Formula; Theory; Remark; Vt shift [V]
a-SiO₂/a-HfO₂ interface with Be–Nb oxide interlayer (cation ratio 50:50, total cation dose 10.9×10¹⁴ cm⁻²); ML-r²SCAN; "a learned potential made the glass; this method failed a lab check; the HfO2 is largely crystalline"; -0.029
SiO₂/HfO₂ (amorphous, dipole layer: Nd oxide); ML-r²SCAN; "a learned potential made the glass; this method failed a lab check; the HfO2 is largely crystalline"; -0.574
amorphous SiO₂/HfO₂ stack with an oxide layer whose cations are 75% beryllium and 25% lutetium; ML-r²SCAN; "a learned potential made the glass; this method failed a lab check; the HfO2 is largely crystalline"; -0.034
amorphous SiO2/HfO2 with an oxide layer of 75% Sc and 25% W; ML-r²SCAN; "a learned potential made the glass; this method failed a lab check; the HfO2 is largely crystalline"; -0.123
amorphous SiO₂/HfO₂ stack with an oxide layer whose cations are 75% cerium and 25% yttrium; ML-r²SCAN; "a learned potential made the glass; this method failed a lab check; the HfO2 is largely crystalline"; -0.459
amorphous SiO2/HfO2 with an oxide layer of 75% Ac and 25% Ge; ML-r²SCAN; "a learned potential made the glass; this method failed a lab check; the HfO2 is largely crystalline"; -0.531
amorphous SiO₂/HfO₂ stack with an oxide layer whose cations are 50% indium and 50% ytterbium; ML-r²SCAN; "a learned potential made the glass; this method failed a lab check; the HfO2 is largely crystalline"; -0.173
amorphous SiO₂/HfO₂ stack with an oxide layer whose cations are 75% germanium and 25% cerium; ML-r²SCAN; "a learned potential made the glass; this method failed a lab check; the HfO2 is largely crystalline"; -0.296
amorphous SiO₂/HfO₂ stack with an oxide layer whose cations are 75% vanadium and 25% calcium; ML-r²SCAN; "a learned potential made the glass; this method failed a lab check; the HfO2 is largely crystalline"; -0.361
amorphous SiO₂/HfO₂ stack with an oxide layer whose cations are 75% gadolinium and 25% lutetium; ML-r²SCAN; "a learned potential made the glass; this method failed a lab check; the HfO2 is largely crystalline"; -0.395
amorphous SiO₂/HfO₂ stack with an oxide layer whose cations are 50% sodium and 50% vanadium; ML-r²SCAN; "a learned potential made the glass; this method failed a lab check; the HfO2 is largely crystalline"; -1.096
amorphous SiO₂/HfO₂ stack with an oxide layer whose cations are 75% magnesium and 25% vanadium; ML-r²SCAN; "a learned potential made the glass; this method failed a lab check; the HfO2 is largely crystalline"; -0.272
amorphous SiO₂/HfO₂ stack with an oxide layer whose cations are 75% thorium and 25% lithium; ML-r²SCAN; "a learned potential made the glass; this method failed a lab check; the HfO2 is largely crystalline"; -0.586
amorphous SiO2/HfO2 with an oxide layer of 50% Ce and 50% Nb; ML-r²SCAN; "a learned potential made the glass; this method failed a lab check; the HfO2 is largely crystalline"; -0.437
amorphous SiO2/HfO2 with an oxide layer of 75% Lu and 25% Th; ML-r²SCAN; "a learned potential made the glass; this method failed a lab check; the HfO2 is largely crystalline"; -0.255
amorphous SiO2/HfO2 with an oxide layer of 75% Pa and 25% V; ML-r²SCAN; "a learned potential made the glass; this method failed a lab check; the HfO2 is largely crystalline"; -0.258